Estimates, from a fitted model

Columns: ML-estimated bandgap [electronvolts]; ML-estimated bulk modulus [GPa]; ML-estimated melting temperature [K]; ML-estimated hardness [GPa]
K2Ti6S13 = 0.72 36.3 1337 2.49
Ca₀.₉₉Mg₀.₀₁O = 6.96 113 2980 5.7
CsSc(SO₃)₂ = 5.46 31.5 1114 3.46
Rb₂Ge₂Zn₂.₉₆Cd₀.₀₄S₈ = 3.26 27.1 1124 2.47
AsOsSe = 0.99 154 1665 9.3
Na₂Cd(SnS₃)₂ = 2.61 23.7 895 1.40
Tl₁.₂Rb₀.₈PtS₂ = 1.41 28.8 993 1.12
NaMoBiS₄ = 1.25 32.1 1033 1.54
Ba₂MnB₂O₆ = 4.28 88 1557 4.64
Mg₃Sc₂H₁₂O₁₂ = 6.21 55 919 3.08
Ni₃PS₃Se (Pmn2₁) = 0.87 74 1139 4.01
Sb₂Se₂.₇₅S₀.₂₅ = 1.17 29.4 821 0.82
Zn₀.₁₉Hg₀.₈₁Se = 0.42 55 1080 0.56
Fe₀.₉₈Cu₀.₀₂Br₂ (P3̄m1) = 4.15 20.4 871 1.00
Y₃Se₂RbS₁₁ = 2.20 32.1 1077 2.22
Ca₀.₇Ba₀.₃MnS₃ = 1.50 52 1281 2.80
ScAgSe2 = 1.35 61 1408 1.44
Li₀.₂Zn₀.₈Ge₁.₅Ga₀.₅N₃ = 3.21 168 1729 15.3
RbCeTe₁.₉₂Se₀.₀₈ = 1.94 26.3 1453 1.17
Se0.95S0.05 = 1.91 14.7 466 0.57
HfS1.2O0.8 = 3.14 134 2193 6.7
La3HoSe6 = 1.36 68 1866 2.50
Li₀.₅₅Cu₁.₄₅HgSnS₄ = 1.18 60 1090 2.08
Na₂AgHg₂As₅Se₁₁ = 1.55 27.7 692 0.87
BiSbSe2S = 0.71 39.8 921 0.83
Pm₂O₂.₉₉S₀.₀₁ (Im3̄m) = 4.84 142 2545 7.3
Li₂Cd₃Se₄ = 2.11 43.2 1291 1.17
Ba₃S₇ = 2.68 37.0 1274 1.72
CaY₂Se₄ = 2.38 58 1790 2.57
K₂CuBr₄ = 1.70 15.1 662 0.69
TiSeO = 0.51 51 1490 3.36
TlHg₃As₀.₂P₁.₈Cl₃ = 2.06 29.9 630 0.95